* ThGe3 (space group No. 139): ML-r2SCAN phonon-limited resistivity at 300 K 33.6 μΩ cm
* Cd8Cu4H3Se12Cl3 (space group No. 24): ML-HSE06+D3 formation energy -0.54 eV/atom